Properties predicted by machine learning for materials that may not exist

Formula & Space group & Case & Method & Remark & E(0/-1) - E_VBM [eV] \\
\hline
SrLaAsSe & R3m & C on As's site & ML-r2SCAN+rVV10 with HSE06 band edges & further charges may be stable & 0.61 \\
CuZnScS₃ & R3m & antisite S on the Cu sublattice & ML-r2SCAN with HSE06 band edges & further charges may be stable & 0.59 \\
trirutile zinc antimonate & - & Li dopant on a Zn site & ML-HSE06 & further charges may be stable & 0.34 \\
columbite magnesium niobate & - & W dopant on a Nb site & ML-r2SCAN with HSE06 band edges & further charges may be stable & 4.52 \\